{"formula": "Ba2Se6SrW", "sg": "No. 15", "xc": "ML-DFT-HSE06", "electronic contribution to the dielectric constant": 7.53}
{"formula": "Tl(0001) in contact with TiSi(001) (FeB structure)", "xc": "ML-r2SCAN+rVV10", "remark": "this method failed a lab check", "ideal work of separation [J/m2]": 1.27}
{"formula": "Nb2PdZr2", "sg": "No. 139", "case": "(0 0 1) surface plane", "xc": "ML-DFT-r2SCAN", "work function Φ [eV]": 4.15}
{"formula": "V(110) in contact with KCl(001) (rock salt structure)", "xc": "ML-r2SCAN+rVV10 with HSE06 band edges", "Schottky barrier to the conduction band [eV]": 1.43}
{"formula": "monolayer ZrSe3 supported on AuAl2(111)", "xc": "ML-r2SCAN+rVV10 with HSE06 band edges", "remark": "this method failed a lab check", "Schottky barrier to the conduction band [eV]": 0.28}
{"formula": "trigonal Te(10-10) on top of orthorhombic As2O5(110)", "xc": "ML-r2SCAN+rVV10", "remark": "this method failed a lab check", "ideal work of separation [J/m2]": 0.57}
{"formula": "CCuV2", "sg": "No. 166", "case": "(10-14) surface plane", "xc": "ML-DFT-PBEsol", "surface energy [J/m2]": 2.28}
{"formula": "YAu on AlP(110)", "xc": "ML-r2SCAN with HSE06 band edges", "remark": "this method failed a lab check", "Schottky barrier to the conduction band [eV]": 0.44}
{"formula": "FeMoB metallic glass (atomic ratio Fe:Mo:B = 83:7:10)", "xc": "ML-DFT-r2SCAN", "remark": "a learned potential made the glass; the modulus is about 15% above a fully relaxed glass's", "modulus of elasticity in tension [GPa]": 154}
{"formula": "Co3KO6", "sg": "No. 12", "xc": "ML-DFT-HSE06", "estimated electronic band gap [eV]": 2.73}
{"formula": "bilayer Al2Nd4O11", "xc": "ML-r2SCAN+rVV10", "remark": "this method failed a lab check", "W_sep [J/m2]": 0.411}
{"formula": "AlAs0.5Sb0.5/CdSe on GaAs(110)", "xc": "ML-HSE06 + SOC", "remark": "this method failed a lab check", "conduction-band edge of CdSe above that of AlAs0.5Sb0.5 [eV]": -0.63}
{"formula": "BMo3Re2", "sg": "No. 213", "case": "(2 1 1) surface plane", "xc": "ML-DFT-r2SCAN", "surface energy [J/m2]": 3.02}
{"formula": "Ba6F26Zn7", "sg": "No. 71", "xc": "ML-DFT-r2SCAN", "electronic contribution to the dielectric constant": 2.46}
{"formula": "Ge2HfO6", "sg": "No. 62", "xc": "ML-DFT-HSE06", "static dielectric constant κ": 16.8}
{"formula": "Sn dissolved in Mo at 800 K", "xc": "ML-DFT-r2SCAN", "Gibbs free energy of grain boundary segregation [eV]": -0.89}
{"formula": "GaPSSe3", "sg": "No. 58", "xc": "ML-r2SCAN+rVV10", "average electron effective mass [m0]": 0.86}
{"formula": "a-Si26.3Y11.3O48N14.4", "xc": "ML-DFT-r2SCAN", "remark": "a learned potential made the glass", "formation energy [eV per atom]": -2.70}
{"formula": "Cr(110) on MoSi-ended Mo5Si3(110) (W5Si3 structure)", "xc": "ML-r2SCAN+rVV10", "remark": "this method failed a lab check", "ideal work of separation [J/m2]": 4.36}
{"formula": "interface between PdTe2 and 3C-SiC(110)", "xc": "ML-DFT-r2SCAN", "energy per unit interface area [J/m2]": 1.88}
{"formula": "H13LiRu2Sr4", "sg": "No. 194", "case": "(10-11) surface plane, from the bulk band edges", "xc": "ML-DFT-HSE06", "VBM depth below vacuum [eV]": 4.70}
{"formula": "a-Al2O3 with a TiCd metal gate", "xc": "ML-DFT-r2SCAN", "remark": "a learned potential made the glass", "unrelaxed interfacial separation energy per unit area [J/m2]": 1.19}
{"formula": "interface between ErGa2 and ZnO(000-1)", "xc": "ML-DFT-r2SCAN", "energy per unit interface area [J/m2]": -3.19}
{"formula": "F6InLi3", "sg": "No. 14", "case": "(1 0 -2) surface plane", "xc": "ML-DFT-r2SCAN", "surface energy [J/m2]": 0.51}
{"formula": "Rh(001) in contact with VB(111) (CrB structure)", "xc": "ML-r2SCAN+rVV10", "remark": "this method failed a lab check", "ideal work of separation [J/m2]": 5.50}
{"formula": "Ba2ErNbO6", "sg": "P21/c", "xc": "ML-r2SCAN+U and HSE06", "static dielectric constant κ": 39.1}
{"formula": "Rh(001) on LiGaO2(100) (β-NaFeO2 structure)", "xc": "ML-r2SCAN+rVV10 with HSE06 band edges", "Schottky barrier to the conduction band [eV]": 1.98}
{"formula": "AsLi3O4", "sg": "No. 31", "xc": "ML-r2SCAN+rVV10", "estimated electronic band gap [eV]": 5.31}
{"formula": "Ag2CdO2", "sg": "P-1", "xc": "ML-DFT-r2SCAN", "estimated electronic band gap [eV]": 0.08}
{"formula": "Ge1−xSnx (x = 0.125)–InxGa1−xAs (x = 0.3125) heterointerface grown on Ge(001)", "xc": "ML-HSE06 + SOC", "remark": "this method failed a lab check", "conduction-band edge of In0.3125Ga0.6875As above that of Ge0.875Sn0.125 [eV]": -0.18}
{"formula": "Ge4PdRhSb2Y4", "sg": "No. 11", "case": "(0 0 1) surface plane", "xc": "ML-DFT-r2SCAN", "work function Φ [eV]": 4.58}
{"formula": "ErScSeS2", "sg": "Pnma", "xc": "ML-r2SCANh", "electronic contribution to the dielectric constant": 7.09}